ML-r2SCAN+rVV10 predicts that a VN (100) contact to ZrS3 monolayer has a rigid work of separation of 0.71 J/m2.
ML-r2SCAN+rVV10 with HSE06 band edges predicts that a Td-WTe2 contact to WSi2N4 monolayer (remark: this method failed a lab check) has an electron injection barrier of 1.58 eV.
ML-r2SCAN with HSE06 band edges predicts that P vacancy in Mg2Si2As3P (space group C2) (remark: further charges may be stable) has an E(-/0) - E_VBM of 1.11 eV.
ML-r2SCAN+rVV10 gives amorphous In55Hf30As15 oxide (remark: a learned potential made the glass) a mass density ρm of 7.26 g/cm^3.